{"compound": "Mn2Ga4O9", "space_group": "C2/c", "method": "ML-r²SCAN+U", "predicted hydrostatic deformation potential of the lowest direct gap (dE/d ln V) [eV]": -0.03}
{"compound": "B6H10", "space_group": "Cmc21", "method": "ML-DFT-r2SCAN", "predicted hydrostatic deformation potential of the lowest direct gap (dE/d ln V) [eV]": 1.56}
{"compound": "Hf2TiO5", "space_group": "Pnma", "method": "ML-r²SCAN+U", "predicted hydrostatic deformation potential of the lowest direct gap (dE/d ln V) [eV]": 1.34}
{"compound": "HgZnGeS4", "space_group": "I-4", "method": "ML-r²SCAN+rVV10", "predicted hydrostatic deformation potential of the lowest direct gap (dE/d ln V) [eV]": -2.03}
{"compound": "Ca2CuTaO6", "space_group": "R-3m", "method": "ML-r²SCAN+U", "predicted hydrostatic deformation potential of the lowest direct gap (dE/d ln V) [eV]": -1.87}
{"compound": "Sr2InTiS5", "space_group": "Cmc21", "method": "ML-r²SCAN+rVV10", "predicted hydrostatic deformation potential of the lowest direct gap (dE/d ln V) [eV]": 0.57}
{"compound": "Ag2ZnRhF7", "space_group": "Imma", "method": "ML-r²SCAN+U", "predicted hydrostatic deformation potential of the lowest direct gap (dE/d ln V) [eV]": 0.29}
{"compound": "Zn2Al2O5", "space_group": "R3m", "method": "ML-r²SCAN+rVV10", "predicted hydrostatic deformation potential of the lowest direct gap (dE/d ln V) [eV]": -4.08}
{"compound": "ZrMg(WO4)2", "space_group": "P21/c", "method": "ML-DFT-r2SCAN", "predicted hydrostatic deformation potential of the lowest direct gap (dE/d ln V) [eV]": 0.90}
{"compound": "SrLiMo(PO4)2", "space_group": "P-1", "method": "ML-r²SCAN+U", "predicted hydrostatic deformation potential of the lowest direct gap (dE/d ln V) [eV]": -1.77}
{"compound": "Li5Mg3Au7O16", "space_group": "P-1", "method": "ML-r²SCAN+U", "predicted hydrostatic deformation potential of the lowest direct gap (dE/d ln V) [eV]": -0.20}
{"compound": "CaMn2ZrO6", "space_group": "R3", "method": "ML-r²SCAN+U", "predicted hydrostatic deformation potential of the lowest direct gap (dE/d ln V) [eV]": 4.10}
{"compound": "SiSn2Te2SeS3", "space_group": "P21/c", "method": "ML-r²SCAN+rVV10", "predicted hydrostatic deformation potential of the lowest direct gap (dE/d ln V) [eV]": 2.16}
{"compound": "Ni4SiO4(TeO3)Br2", "space_group": "P21/m", "method": "ML-r²SCAN+U+rVV10", "predicted hydrostatic deformation potential of the lowest direct gap (dE/d ln V) [eV]": 0.22}
{"compound": "RbBC3BrF9", "space_group": "P213", "method": "ML-DFT-r2SCAN", "predicted hydrostatic deformation potential of the lowest direct gap (dE/d ln V) [eV]": -1.26}
{"compound": "KTe2F9", "space_group": "P-1", "method": "ML-DFT-r2SCAN", "predicted hydrostatic deformation potential of the lowest direct gap (dE/d ln V) [eV]": 0.63}
{"compound": "PbMgSe2", "space_group": "R-3m", "method": "ML-r²SCAN+rVV10", "predicted hydrostatic deformation potential of the lowest direct gap (dE/d ln V) [eV]": 0.96}
{"compound": "ZrWO5", "space_group": "Cc", "method": "ML-DFT-r2SCAN", "predicted hydrostatic deformation potential of the lowest direct gap (dE/d ln V) [eV]": -0.14}
{"compound": "C9H9FY2O", "space_group": "P-1", "method": "ML-r²SCAN+rVV10", "predicted hydrostatic deformation potential of the lowest direct gap (dE/d ln V) [eV]": 1.51}
{"compound": "Tb3HfV4H3O12", "space_group": "P-1", "method": "ML-r²SCAN+U", "remark": "4f levels left out", "predicted hydrostatic deformation potential of the lowest direct gap (dE/d ln V) [eV]": 1.02}
{"compound": "NaZn4P3", "space_group": "P4/mmm", "method": "ML-DFT-r2SCAN", "predicted hydrostatic deformation potential of the lowest direct gap (dE/d ln V) [eV]": -0.05}
{"compound": "LiMg(AlH3)2(BH4)3", "space_group": "P63/m", "method": "ML-DFT-r2SCAN", "predicted hydrostatic deformation potential of the lowest direct gap (dE/d ln V) [eV]": 0.33}
{"compound": "Sc3GaO6", "space_group": "Cmc21", "method": "ML-DFT-r2SCAN", "predicted hydrostatic deformation potential of the lowest direct gap (dE/d ln V) [eV]": -1.50}
{"compound": "Zr2RuPdBi2", "space_group": "I-42d", "method": "ML-DFT-r2SCAN", "predicted hydrostatic deformation potential of the lowest direct gap (dE/d ln V) [eV]": -2.99}